Surrogate-model predictions

We ran estimated r²SCAN+rVV10 on Pm-3m HoTl(110) on Pnma BaI2(001) (remark: this method failed a lab check: work of separation) and found that its ideal work of separation (W_sep) is 0.61 J m⁻².
We ran estimated r²SCAN+rVV10 on I-43d Y2C3(100) on Fm-3m SrS(100) (remark: this method failed a lab check: work of separation) and found that its ideal work of separation (W_sep) is 0.78 J m⁻².
When Pn-3m SiC2N4(111) on Fm-3m Mg2Sn(111) is calculated with estimated r²SCAN+rVV10, the ideal work of separation (W_sep) is 1.05 J m⁻².
We ran estimated r²SCAN+rVV10 on Fm-3m Cu(111) on P63/mmc Ti3AlC2(0001) and found that its ideal work of separation (W_sep) is 4.2 J m⁻².
We ran estimated r²SCAN+rVV10 on ThRh3(110) [Pm-3m] deposited on Sr2SnS4(100) [Ama2] (remark: this method failed a lab check: work of separation) and found that its ideal work of separation (W_sep) is 1.84 J m⁻².
We ran estimated r²SCAN+rVV10 on Ti3Al(0001) [P63/mmc] deposited on LaOF(100) [P4/nmm] (remark: this method failed a lab check: work of separation) and found that its ideal work of separation (W_sep) is 1.38 J m⁻².
When Cmcm ScGe(010) on Pm-3m YbHg(100) is calculated with estimated r²SCAN+rVV10, the ideal work of separation (W_sep) is 1.84 J m⁻².
We ran estimated r²SCAN+rVV10 on NiAl(110) [Pm-3m] deposited on Bi2Ir2O7(110) [Fd-3m] and found that its ideal work of separation (W_sep) is 2.92 J m⁻².